ML estimates for real and hypothetical materials (not simulated directly):

ZrSi2 on GaP(001) was studied in ML-r2SCAN, where its interface energy equals 0.14 J m⁻². Within ML-r2SCAN, the V$_3$Ir/AlP(110) interface is found to have an interface energy of 1.32 J m⁻². the LaPt$_5$/ZnO(000$\bar{1}$) interface was studied in ML-r2SCAN, where its interface energy equals 0.35 J m⁻². ZrN on c-BN(110) was studied in ML-r2SCAN, where its interface energy equals 3.66 J m⁻². the TaPt$_3$/InGaP$_2$(110) interface was studied in ML-r2SCAN, where its interface energy equals 0.82 J m⁻². Within ML-r2SCAN, HfZn2 on AlN(0001) is found to have an interface energy of 1.21 J m⁻². Within ML-r2SCAN, NiB on GaP(110) is found to have an interface energy of 0.99 J m⁻². the La$_2$Sb/6H-SiC(000$\bar{1}$) interface was studied in ML-r2SCAN, where its interface energy equals 1.53 J m⁻². Within ML-r2SCAN, the ZrGa$_2$/Ga$_2$AsP(110) interface is found to have an interface energy of 0.87 J m⁻². Within ML-r2SCAN, Sm on AlGaSb2(001) is found to have an interface energy of -2.55 J m⁻². Within ML-r2SCAN, the YCu$_2$/β-Ga$_2$O$_3$(100) interface is found to have an interface energy of -3.53 J m⁻². Within ML-r2SCAN, the TiPt$_8$/InAlP$_2$(110) interface is found to have an interface energy of -0.20 J m⁻². Within ML-r2SCAN, the Hf$_5$Si$_3$/GaSb(100) interface is found to have an interface energy of 0.70 J m⁻². Within ML-r2SCAN, the IrSi/4H-SiC(000$\bar{1}$) interface is found to have an interface energy of 1.61 J m⁻². the Ti/AlGaSb$_2$(110) interface was studied in ML-r2SCAN, where its interface energy equals -0.04 J m⁻². Within ML-r2SCAN, the Nb$_3$Pb/3C-SiC(110) interface is found to have an interface energy of 1.66 J m⁻².